Output of a DFT surrogate (not simulated directly)

According to ML-r²SCAN+rVV10, bilayer Pb₅S₂I₆ (remark: this method failed a lab check) has a work of separation of 0.220 J/m².
At the ML-DD-RSH-CAM with spin-orbit coupling level, Sr8CaHg7Se16 (P-1) shows a predicted band gap of 2.72 eV.
According to ML-r²SCAN+rVV10 with HSE06 band edges, ML titanium trisulfide supported on purple plague (111) (remark: this method failed a lab check) has an electron barrier of 0.13 eV.
At the ML-r²SCAN+rVV10 level, Cs₆BaS₄ (No. 186) (at 300 K) shows an isotopically pure lattice thermal conductivity of 0.57 W/(m K).
According to ML-r²SCAN+rVV10, Hf₁₃.₂Ta₁₁.₉Si₆.₃O₆₈.₇ glass (remark: a learned potential made the glass) has a Young's modulus of 101 GPa.
At the ML-DFT-r2SCAN level, CeOS (P4/nmm) (at 300 K) shows an isotopically pure lattice thermal conductivity of 8.0 W/(m K).
According to ML-RPBE, the V₆O₇ (104) surface (No. 2) has an adsorption energy of N by RPBE of -0.76 eV.
According to ML-DD-RSH-CAM, N on O's site in Ba4Nb2TeO12 (R3m) (remark: further charges may be stable) has a transition level above valence band (+1/0) of 2.06 eV.
According to an ML model of the study of adsorption in HSE06+D4 (starting from r²SCAN's structures), the (100) surface of Zr2ScTe4 (C2/m) has an adsorption energy of OH by HSE06+D4 of -1.88 eV.
According to ML-DFT-r2SCAN, a neutral O vacancy in Na2ZrO3 (C2/c) (O-rich) has a formation energy of 6.85 eV.
According to ML-r²SCAN+rVV10 with HSE06 band edges, the vanadium(110)/zinc fluoride (110) interface has an electron barrier of 1.34 eV.
At the ML-r²SCAN with hybrid band edges level, a 4H-SiC channel with an amorphous CaₓBe₁₋ₓO (x = 0.6) dielectric (remark: a learned potential made the glass; this method failed a lab check) shows an electron barrier of 0.10 eV.
At the ML-r²SCAN+rVV10 level, a titanium nitride (100)/cubic cesium lead bromide (100) stack (remark: this method failed a lab check) shows a work of separation of 0.62 J/m².
At the ML-DFT-r2SCAN level, CuAgZn₂ (No. 123) shows a bulk modulus of 121 GPa.
At the ML-DFT-r2SCAN level, the CoVO₄ (103) surface (No. 141) (from the bulk band edges) shows an ionization energy of 7.86 eV.
At the ML-PBEsol+SOC level, cubic Laves phase YRh₂ shows a phonon-limited resistivity at 300 K of 31.4 μΩ cm.
According to ML-DFT-r2SCAN, a Nb₃V/amorphous zirconia gate stack (remark: a learned potential made the glass) has a unrelaxed work of separation of 3.53 J/m².
According to ML-r²SCAN+rVV10, Tl₃OCl (No. 194) has a bulk modulus of 24.6 GPa.
At the ML-r²SCAN and r²SCAN+rVV10 level, BaAgSbSe₃ (No. 11) shows a static dielectric constant of 51.5.
At the ML-DFT-r2SCAN level, Va_Rh[0] in YRh₄Zn₃ (No. 123) (Rh-rich) shows a formation energy of 0.97 eV.
According to ML-r²SCAN+U+rVV10, Na₄ZnBr₆La (No. 176) has a hole mass of 3.7 m_e.
At the ML-r²SCANh level, Tl₂Ge₃O₉ (No. 176) shows a static dielectric constant of 9.2.
At the ML-DFT-HSE06 level, SrCuMo₂O₈ (No. 148) shows a predicted band gap of 3.52 eV.
At the ML-DFT-r2SCAN level, the AcInPd (010) surface (No. 63) shows a surface energy of 0.83 J/m².
At the ML-DFT-r2SCAN level, a Pt₃V/amorphous alumina gate stack (remark: a learned potential made the glass) shows a unrelaxed work of separation of 1.60 J/m².
According to ML-RPBE, the (103) surface of MgCo2RuC (P4/mmm) has an adsorption energy of H by RPBE of -0.69 eV.
According to ML-DFT-PBEsol, Sc₂ZrSb₃ (No. 71) has a phonon-limited resistivity at 300 K of 21.5 μΩ cm.
At the ML-r²SCAN+rVV10 level, CuInAsO₅ (No. 84) shows a formation energy of -1.35 eV per atom.
At the ML-HSE06 with spin-orbit coupling where it matters, averaged at 300 K, over all directions level, InS (No. 58) (carriers: holes) shows a mean hole mass in HSE06 of 0.61 mₑ.
At the ML-r²SCAN+rVV10 level, Pm-3n Nb3Ge(110) on P42/mnm SnO2(100) (remark: this method failed a lab check) shows a work of separation of 4.47 J/m².
At the ML-r²SCAN+U level, La₃CoO₇ (No. 40) shows an electronic permittivity of 6.22.
According to ML-r²SCAN+rVV10 with HSE06 band edges, nickel disilicide (111)/zinc diselenide (100) (remark: this method failed a lab check) has an electron barrier of 1.32 eV.